Estimated by a model fitted to DFT

hexagonal NiSb (10-10) on top of antifluorite Rh2P (111)
functional: ML-predicted r2SCAN+rVV10
work of separation: 1.7 J m-2

Pm-3m TiRu(110) on Cmcm YSi(001)
functional: ML-predicted r2SCAN+rVV10
work of separation: 3 J m-2

Mg (0001) coating on MnP-type NiGe (011)
functional: ML-predicted r2SCAN+rVV10
remark: this method has passed no lab check, and failed one on pairs that react
work of separation: 1.9 J m-2

rhombohedral Pt2Te3 (0001) on top of NaCl-type KI (110)
functional: ML-predicted r2SCAN+rVV10
remark: this method failed a lab check: work of separation
work of separation: 0.2 J m-2

orthorhombic BaZnOS (001) on top of orthorhombic La3TaO7 (110)
functional: ML-predicted r2SCAN+rVV10
work of separation: 0.7 J m-2

Ca (111) coating on δ-MoN-type MoN (10−10)
functional: ML-predicted r2SCAN+rVV10
remark: this method has passed no lab check, and failed one on pairs that react
work of separation: 2.3 J m-2

cubic YMg (100) on top of hexagonal Ru (0001)
functional: ML-predicted r2SCAN+rVV10
work of separation: 3.5 J m-2

cubic BP (111)B on top of hexagonal SrIn2P2 (0001)
functional: ML-predicted r2SCAN+rVV10
work of separation: 1.8 J m-2

γ-Ni (111) on top of δ-TaNi3 (010)
functional: ML-predicted r2SCAN+rVV10
work of separation: 4.6 J m-2

MgCu2-type YPt2 (111) on top of orthorhombic Na2PtO2 (011)
functional: ML-predicted r2SCAN+rVV10
remark: this method failed a lab check: work of separation
work of separation: 1.5 J m-2

Fd-3m LaRh2(110) on Fm-3m SrO(100)
functional: ML-predicted r2SCAN+rVV10
remark: this method failed a lab check: work of separation
work of separation: 1.5 J m-2

trigonal Ti2O (10-10) on top of CsCl-type ErMg (100)
functional: ML-predicted r2SCAN+rVV10
work of separation: 3.1 J m-2